Calculated results with some random noise added

| compound | space group | case | method | diffusion barrier (in all three dimensions) [eV] |
|---|---|---|---|---|
| SiC | F-43m | Cl interstitial in charge state +1, 3C | approximate r2SCAN | 1.66 |